Estimates, from a fitted model

# ML-estimated Debye temperature [K]; ML-estimated bulk modulus [GPa]; ML-estimated highest optical phonon frequency [cm^-1]; ML-estimated formation enthalpy per atom [eV/atom]
KGaS$_2$ is 249 31.5 390 -1.26
Ba$_{0.05}$Sr$_{2.95}$NiRhO$_6$ is 353 124 640 -2.24
Ca$_2$B$_4$Pt$_5$ is 316 180 730 -0.62
Te$_2$Co$_3$B is 279 83 600 -0.17
SrV$_{0.1}$Cu$_2$Ge$_{0.9}$O$_4$ is 348 92 800 -1.80
TlSb$_2$ is 133 32.7 130 -0.03
ZnFe$_2$P$_2$ is 430 108 410 -0.48
CaGaFeP2 is 357 70 380 -0.81
LaIrIn4Si2 is 256 93 320 -0.50
Ca5In4Bi5 is 160 36.7 180 -0.61
Zn$_8$As$_5$ is 269 63 250 -0.25
Al2Co is 578 131 400 -0.40
Ru$_5$B$_{2.45}$P$_{0.55}$ is 427 299 650 -0.25
OPb0.15Sn0.85 is 259 31.9 550 -1.41
Ba$_{13}$Ni$_2$O$_{27}$SiV$_4$ is 324 75 920 -2.94
NaLaSiSn$_3$S$_{10}$ is 240 34.2 510 -0.96
EuCoSi$_3$ is 392 95 410 -0.58
NiCu2Sb2 is 270 99 240 -0.14
In$_{0.5611}$Au$_2$Pb$_{0.3899}$ is 142 99 160 -0.13
HfSiRh is 341 193 400 -1.11
Y$_7$Pt$_3$ is 199 70 180 -0.87
VPdGe is 328 151 270 -0.39
SrCr2Bi2 is 172 44.5 230 -0.30
Y$_8$Fe$_5$ is 236 57 210 -0.06